BaMnP₂O₇ (P-1) by ML-HSE06 -> predicted energy band gap 5.62 eV
Ga₀.₀₆₂₅In₀.₉₃₇₅As/GaSb₀.₉₃₇₅As₀.₀₆₂₅ heterojunction on a (001) GaSb substrate by ML-HSE06 + SOC (remark: this method failed a lab check) -> barrier height for holes going from In₀.₉₃₇₅Ga₀.₀₆₂₅As to GaAs₀.₀₆₂₅Sb₀.₉₃₇₅ -0.52 eV
Ba₂AlWO₆ (I4/mmm) by ML-r²SCAN+U and HSE06 -> static k value 22.6
KH(100) (Fm-3m)/HfO₂(001) (P4₂/nmc) interface, lattice match 2 by ML-r²SCAN+rVV10 (remark: this method failed a lab check) -> work of separation W_sep 0.47 J/m^2
In₀.₅₆₂₅Al₀.₁₈₇₅Ga₀.₂₅As/In₀.₈₇₅Al₀.₁₂₅P₀.₈₁₂₅Sb₀.₁₈₇₅ heterojunction on a (001) InP substrate by ML-HSE06 + SOC (remark: this method failed a lab check) -> barrier height for electrons going from In₀.₅₆₂₅Al₀.₁₈₇₅Ga₀.₂₅As to In₀.₈₇₅Al₀.₁₂₅P₀.₈₁₂₅Sb₀.₁₈₇₅ 0.23 eV
HgPSe2S (P-1) by ML-DD-r²SCANH with spin-orbit coupling -> predicted energy band gap 2.39 eV
K2HgGeS4 (I-42m), K migration by the interstitial mechanism, charge: 1, path: the easiest by ML-HSE06 on a learned potential's paths -> barrier height for migration 0.22 eV
interface between Cu(001) and TiO₂(100) (rutile type) by ML-r²SCAN+rVV10 (remark: this method failed a lab check) -> work of separation W_sep 0.89 J/m^2
LaSe/Si(001) metal-semiconductor junction by ML-r²SCAN with HSE06 band edges (remark: this method failed a lab check) -> φ_Bn 0.53 eV
largely disordered MgRu electrode on amorphous Al₂O₃ by ML-r2SCAN (remark: a learned potential made the glass) -> work of separation with slabs frozen at the interface geometry 3.32 J/m^2
CaMg₄Te₅ (P6₃/mmc) by ML-r²SCAN and r²SCAN+rVV10 -> ε_∞ 7.15
NaGd₂Te₃ (Immm), (011) facet by ML-PBEsol -> surface energy 0.49 J/m^2
Ge₂Bi₅ (Imma), (301) facet by ML-RPBE -> RPBE adsorption energy of H 0.36 eV
NiAs (Pbca) by ML-r²SCAN+rVV10 -> incompressibility 145 GPa
amorphous Si71Ti21Ga8 oxide by ML-r²SCAN+rVV10 (remark: a learned potential made the glass) -> modulus of elasticity 63 GPa
Sm6C2O3N (C2/m) by ML-r2SCAN -> incompressibility 144 GPa